## CaSc5Ga6 (space group C2/m)
ML-r2SCAN results
bare conduction-electron plasma energy Ep: 3.49 eV

## SmIrSb (space group Pnma)
ML-r2SCAN results
bare conduction-electron plasma energy Ep: 3.57 eV

## FePt2Au (space group C2/m)
ML-r2SCAN results
bare conduction-electron plasma energy Ep: 6.23 eV

## Mg10Ga3Ag5Sn2 (space group P21/m)
ML-r2SCAN results
bare conduction-electron plasma energy Ep: 4.86 eV